{"formula": "AlN/In0.3125Al0.6875N on Mg0.125Zn0.875O(0001)", "xc": "ML-HSE06 with spin–orbit coupling", "remark": "this method failed a lab check", "electron barrier from the first layer into the second [eV]": -1.41}
{"formula": "Sr3CaN2Cl2", "sg": "Cm", "xc": "ML-TASK", "predicted band gap [eV]": 3.21}
{"formula": "Ra3Sr4Y3As3S7", "sg": "R3m", "xc": "ML-r2SCAN+rVV10", "mean electron effective mass [electron masses]": 0.42}
{"formula": "monoclinic barium selenite (BaSeO3)", "sg": "P2_1", "xc": "ML-HSE", "predicted band gap [eV]": 5.49}
{"formula": "monoclinic Al2Mn8Ge(20-1) slab", "sg": "C2/m", "xc": "ML-r²SCAN", "surface energy [J/m²]": 1.59}
{"formula": "monoclinic ordered Hg0.5Zn0.5S", "sg": "P2_1/c", "xc": "ML-r2SCAN+rVV10", "predicted band gap [eV]": 1.23}
{"formula": "monoclinic Fe2SrF10", "sg": "Pc", "xc": "ML-HSE", "electronic permittivity": 2.59}
{"formula": "Tl2CdUCl6", "sg": "I4/mmm", "xc": "ML-r2SCAN+U+rVV10", "mean electron effective mass [electron masses]": 2.74}
{"formula": "triclinic RuCrMnF10", "sg": "P1", "xc": "ML-r2SCAN+U", "mean linear thermal expansion at 300 K [ppm/K]": 19.5}
{"formula": "amorphous Si51Y31Ta18 oxynitride with 23% N", "xc": "ML-HSE", "remark": "a learned potential made the glass", "predicted gap with tail states [eV]": 4.05}
{"formula": "Mg", "sg": "P63/mmc", "case": "dilute Fe solute", "xc": "ML-r²SCAN", "heat of solution from its element [eV]": 1.01}
{"formula": "a-As36Ga9Ge13S42", "xc": "ML-HSE", "remark": "a learned potential made the glass", "predicted gap without tail states [eV]": 2.13}